ML-DD-RSH-CAM predicts that a Si_V center in V₂O₅ (Pnma) (remark: further charges may be stable) has an ε(0/1-) − Ev of 3.01 eV.

ML-HSE06 gives a Mg_Ga center in ordered Ga₀.₂₅Al₀.₇₅N (Cm) (remark: further charges may be stable) an ε(0/1-) − Ev of 0.63 eV.

ML-r2SCAN+rVV10 with HSE06 band edges gives a C_P center in P (P1̄) (remark: further charges may be stable) an ε(0/1-) − Ev of 1.03 eV.

ML-r2SCAN with HSE06 band edges predicts that a N_O center in YScO₄ (Cm) (remark: further charges may be stable) has an ε(0/1-) − Ev of 2.56 eV.

ML-HSE06 predicts that Co on Ca's site in CaTiSiO5 (C2/c) (remark: further charges may be stable) has an ε(0/1-) − Ev of 4.05 eV.

ML-HSE06 predicts that Li on Zn's site in Cd3ZnTe4 (P-43m) (remark: further charges may be stable) has an ε(0/1-) − Ev of 0.06 eV.

ML-r2SCAN+rVV10 with HSE06 band edges predicts that a N_Te center in PbTe (Fm3̄m) (remark: further charges may be stable) has an ε(0/1-) − Ev of 0.00 eV.

ML-r2SCAN with HSE06 band edges gives a Li_Be center in SnBeCs₂S₄ (I4̄2m) (remark: further charges may be stable) an ε(0/1-) − Ev of 0.94 eV.